# Neural-network predictions

ML-DFT (r2SCAN) predicts that the amorphous alumina/lutetium nitride interface (remark: a learned potential made the glass; this method failed a lab check) has an EWF of 3.83 eV.
an ML model of a learned potential gives amorphous Sb<sub>0.43</sub>Se<sub>0.32</sub>S<sub>0.25</sub> a density of 4.79 g cm⁻³.
ML-r²SCAN+rVV10 predicts that amorphous Si<sub>0.54</sub>Bi<sub>0.39</sub>Ge<sub>0.07</sub>O<sub>1.81</sub> (remark: a learned potential made the glass) has a formation energy of -2.31 eV per atom.
ML-DFT (r2SCAN) gives neutral V<sub>N</sub> in LaSc<sub>3</sub>N<sub>4</sub> (P2/c) (N-rich) an E<sub>form</sub> of 2.19 eV.